Estimates for ideal, clean interfaces

P63/mmc PtSn(10-10)/P63/mcm Zr5Si3(10-10) junction by estimated r2SCAN+rVV10 => work per unit area to separate the interface into two free surfaces 3.01 J/m2
I41/amd Sn(110) on Cmcm NiB(111) by estimated r2SCAN+rVV10 => work per unit area to separate the interface into two free surfaces 1.78 J/m2
Cmcm YGe(001)/I41/amd LuPO4(110) junction by estimated r2SCAN+rVV10 (remark: this method failed a lab check: work of separation) => work per unit area to separate the interface into two free surfaces 0.86 J/m2
Ia-3 AgSbF6(100) on P4/nmm BaHI(001) by estimated r2SCAN+rVV10 => work per unit area to separate the interface into two free surfaces 0.43 J/m2
Fm-3m Ca(111)/P42/mnm MoO2(001) junction by estimated r2SCAN+rVV10 => work per unit area to separate the interface into two free surfaces 2.57 J/m2
Pm-3m Ti3AlC(111)/R-3 CaPtF6(01-12) junction by estimated r2SCAN+rVV10 (remark: this method failed a lab check: work of separation) => work per unit area to separate the interface into two free surfaces 4.8 J/m2
Im-3m Ra(110)/I4/mcm V5Si3(110) junction by estimated r2SCAN+rVV10 => work per unit area to separate the interface into two free surfaces 1.81 J/m2
I4/mmm HfH2(101)/Fm-3m LaH2(111) junction by estimated r2SCAN+rVV10 => work per unit area to separate the interface into two free surfaces 1.21 J/m2
I4/mcm Mo2B(001)/P63/mcm Zr5Al3C(10-10) junction by estimated r2SCAN+rVV10 => work per unit area to separate the interface into two free surfaces 4.29 J/m2
P63/mmc Ti(10-10) on P63mc Ru7B3(10-10) by estimated r2SCAN+rVV10 => work per unit area to separate the interface into two free surfaces 6.09 J/m2
Fm-3m NaCl(110)/Cmc21 Ge2ON2(110) junction by estimated r2SCAN+rVV10 => work per unit area to separate the interface into two free surfaces 0.71 J/m2
P4/mmm TlAlF4(001)/I41/a CaWO4(001) junction by estimated r2SCAN+rVV10 => work per unit area to separate the interface into two free surfaces 0.31 J/m2
Fm-3m ZrC(100)/P4/nmm TmOI(001) junction by estimated r2SCAN+rVV10 (remark: this method failed a lab check: work of separation) => work per unit area to separate the interface into two free surfaces 0.4 J/m2
F-43m BP(110)/P-3m1 MgCl2(0001) junction by estimated r2SCAN+rVV10 => work per unit area to separate the interface into two free surfaces 0.22 J/m2
P-3m1 PtSe2(0001)/P63/mmc Mo2GaC(0001) junction by estimated r2SCAN+rVV10 => work per unit area to separate the interface into two free surfaces 2.3 J/m2
Pnma Fe3C(010)/Pm-3m NiAl(110) junction by estimated r2SCAN+rVV10 => work per unit area to separate the interface into two free surfaces 3.55 J/m2